Rough figures, taken from calculations and perturbed at random

Compound & Symmetry & System & Theory & Remark & Result \\
\hline
monoclinic ZrO2 & P21/c & Y_Zr substitutional defect in the first coordination shell of Y substituting for Zr & approximate HSE06 & - & reaction energy gain for Y_Zr(0) + Y_Zr(0) → Y_Zr–Y_Zr(0) 0.63 eV \\
bixbyite Sc2O3 & - & nearest-neighbor pair of substitutional N on the O sublattice and a N_O substitution & approximate HSE06 & - & binding energy (positive if they attract) (between neutral defects) 1.33 eV \\
InGaZnO4 & P2/m & single N atom replacing O next to the Ga vacancy, an ordered alloy & approximate HSE06 & the host may rearrange around N_O–v_Ga(+2); the host may rearrange around N_O(+2); the host may rearrange around v_Ga(0); v_Ga can rearrange into a lower defect & binding energy (positive if they attract) (N_O(+2) + v_Ga(0) → N_O–v_Ga(+2)) 6.24 eV \\
wurtzite AlN & P63mc & Be substituting for Al paired with the Al vacancy & approximate HSE06 & Be_Al–v_Al(+1) can rearrange into a lower defect; the host may rearrange around Be_Al–v_Al(+1); Be_Al–v_Al can rearrange into a lower defect; v_Al can rearrange into a lower defect & binding energy associated with Be_Al(0) + v_Al(+1) → Be_Al–v_Al(+1) 1.69 eV \\
C-type Y2O3 & - & complex of silicon substituting for yttrium and zirconium at an yttrium site & approximate HSE06 & - & energy released by the reaction Si_Y(+1) + Zr_Y(+1) → Si_Y–Zr_Y(+2) 0.14 eV \\
α-quartz SiO2 & - & sulfur in place of one oxygen atom next to a missing oxygen atom & approximate HSE06 & S_O–v_O(-2) has rearranged away from the named sites; the host may rearrange around S_O–v_O(-2) & charge-conserving binding energy for S_O(0) + v_O(-1) + e⁻ → S_O–v_O(-2) 0.69 eV \\
zircon-type HfSiO4 & - & La_Hf substitution next to Y on the Hf site & approximate HSE06 & - & binding energy (positive if they attract) (La_Hf(0) + Y_Hf(-1) → La_Hf–Y_Hf(-1)) -0.34 eV \\
wurtzite GaN & - & C on the N site next to P replacing a N atom & approximate HSE06 & - & E_B (neutral) 1.33 eV \\
4H-SiC & - & nearest-neighbour pair of a single C vacancy and As at a site normally held by Si & approximate HSE06 & - & binding energy (positive if they attract) (between neutral defects) 3.15 eV \\
HfZrO4 & Pc & O at an interstitial site in the first coordination shell of Ta at a site normally held by Hf, an ordered alloy & approximate HSE06 & - & equilibrium binding energy at mid-gap 0.26 eV \\
ferroelectric orthorhombic HfO2 & - & single C atom replacing O adjacent to F on the O sublattice & approximate HSE06 & the host may rearrange around C_O–F_O(+7); C_O–F_O(+7) may not be converged; the host may rearrange around C_O(+6); C_O(+6) may not be converged & binding energy (positive if they attract) (C_O(+6) + F_O(+1) → C_O–F_O(+7)) -1.95 eV \\
Si-I & - & single Cu interstitial immediately neighbouring the Ge_Si substitutional defect & approximate HSE06 & - & binding energy when E_F lies at mid-gap 0.16 eV \\
bulk 2H-WSe2 & - & interstitial H atom as a nearest neighbour of an extra H atom between lattice sites & approximate HSE06 & - & pair binding energy for a Fermi level at the conduction band's bottom 2.25 eV \\
cubic InP & F-43m & complex of P in place of one In atom and Zn in place of one In atom & approximate HSE06 & - & energy gain upon P_In(0) + Zn_In(-1) → P_In–Zn_In(-1) -0.39 eV \\
zinc-blende GaAs & - & complex of Cu at a Ga site and Te replacing an As atom & approximate HSE06 & - & neutral-state association energy 1.75 eV \\